These calculated values have been blurred a little, so none is exact

According to approximate DFT-HSE06, P on C's site next to P on Si's site in 4H-SiC (space group P63mc) has a pairing energy for EF at the CBM (energy cost of separating the pair) of 0.77 eV. According to approximate DFT-HSE06, a defect pair of O-site C and Al-site Ge (C_O–Ge_Al) in α-Al2O3 (remark: C_O–Ge_Al(+7) can rearrange into a lower defect; C_O–Ge_Al(+7) is lower with its parts further apart; C_O–Ge_Al(+7) may not be converged; the host may rearrange around C_O–Ge_Al(+7); C_O(+6) may not be converged) has a pairing energy for C_O^•••••• + Ge_Al^• → (C_O-Ge_Al)^••••••• (energy cost of separating the pair) of -3.39 eV. At the approximate DFT-HSE06 level, a defect pair of Si-site B and a vacancy on the Ge sublattice (B_Si–V_Ge) in zinc blende Si0.5Ge0.5 (space group F-43m) (chemically ordered alloy) (remark: B_Si–v_Ge(-2) can rearrange into a lower defect; B_Si(-1) can rearrange into a lower defect; v_Ge(-3) can rearrange into a lower defect) shows a pairing energy for EF at the CBM (energy cost of separating the pair) of -0.3 eV. According to approximate DFT-HSE06, a defect pair of N-site As and interstitial H (As_N–H_i) in gallium nitride (GaN) has a pairing energy for As_N^× + H_i′ → (As_N-H_i)′ (energy cost of separating the pair) of 0.55 eV.